These calculated values have been blurred a little, so none is exact

1. β-Ga2O3 (space group C2/m), Fe at a Ga site: approximate HSE06 +1/0 thermodynamic level (from VBM) 0.49 eV
2. wurtzite GaN (space group P63mc), Ga monovacancy adjacent to the F-on-N substitution: approximate HSE06 binding energy of the neutral pair 5.6 eV
3. wurtzite AlN, C on N's site next to C on N's site: approximate HSE06 E(0/-1) − E_VBM 1.94 eV
4. monoclinic HfO2 (space group P21/c), one Sc atom in place of a host Hf atom paired with the W-on-Hf substitution at nearest-neighbour distance: approximate HSE06 transition level above valence band (+1/0) 2.51 eV
5. 4H-SiC, Be_Si-Ti_Si complex: approximate HSE06 association energy for Be_Si(-2) + Ti_Si(0) → Be_Si–Ti_Si(-2) 0.41 eV
6. α-Al2O3, nearest-neighbor pair of substitutional N on the O sublattice and a N_O substitution: approximate HSE06 binding energy of the pair in charge state +1 2.12 eV
7. alpha-quartz SiO2 (space group P3221), complex of C replacing a Si atom and substitutional N on the O sublattice: approximate HSE06 binding energy of the pair in charge state 0 0.76 eV
8. GeO2 (space group P42/mnm), Ti on interstitial sites, q = +4, rutile: approximate r2SCAN (remark: In r2SCAN a form with the displaced host atom further from the guest, or the host further rearranged, lies up to 0.3 eV below the lowest compact form) migration enthalpy (along [0 0 1]) 0.79 eV